Estimates from a network trained on simulations for materials that may not exist:

C9H18N2O2 (1-10) [P-1], from the bulk band edges
functional: ML-DFT-HSE06
valence band maximum below the vacuum level: 6.13 eV

yttrium hafnium tantalum oxide (YHfTaO6) [P312], Zr on the O site
functional: ML-r²SCAN with HSE06 band edges
remark: further charges may be stable
charge-state transition level (0/−1) referenced to the VBM: 4.52 eV

IrSn in contact with HfSiO4
functional: ML-DFT-r2SCAN
remark: a learned potential made the glass; this method failed a lab check
eWF: 4.56 eV

intermetallic CePt4Zn [Cm]
functional: ML-DFT-r2SCAN
unscreened plasma frequency: 2.79 eV

strontium titanium vanadium oxide (Sr2TiVO6) [I4/mmm]
functional: ML-r²SCAN+U
formation energy: -3.22 eV/atom

strontium thorium hydride (Sr2Th4H13) [Pmmm]
functional: ML-DFT-r2SCAN
unscreened plasma frequency: 2.62 eV

Co2Cu3Ge3Ir3S14 [Imma]
functional: ML-HSE06+D3
estimated bandgap: 1.37 eV

interface of ZnxMg1−xS (x = 0.6875) with In0.125Ga0.875As0.875P0.125, pseudomorphic on GaAs(110)
functional: ML-HSE06 with spin–orbit coupling
remark: this method failed a lab check
valence-band edge of Zn0.6875Mg0.3125S above that of In0.125Ga0.875As0.875P0.125: -1.79 eV

intermetallic Ca2Tm3Zn2 (10-1) [C2/c]
functional: ML-DFT-PBEsol
electron work function: 2.99 eV

intermetallic PrAuAl [P63/mmc]
functional: ML-DFT-r2SCAN
compression modulus: 81 GPa

intermetallic Ca2AgAl7 [P-4m2]
functional: ML-DFT-r2SCAN
unscreened plasma frequency: 4.13 eV

yttrium chromium oxide (YCrO3) [R-3c]
functional: ML-r²SCAN+U
m_h: 3.14 m_e

scheelite-type CaZnF4, Ho on the Zn site, in the growth regime where the defect forms most readily
functional: ML-r²SCAN with HSE06 band edges
remark: further charges may be stable
energy of defect formation with the Fermi level at the gap centre: -0.80 eV

magnesium cadmium sulfide (MgCd4S5) [R3m]
functional: ML-r²SCAN+rVV10
CBM effective mass: 0.200 m_e

Ta (111)/single-layer antimonene
functional: ML-r²SCAN+rVV10 with HSE06 band edges
remark: this method failed a lab check
n-type barrier height: 1.21 eV

MgCo2P2O8 [C2/m]
functional: ML-r²SCAN+U and HSE06
high-frequency relative permittivity: 2.89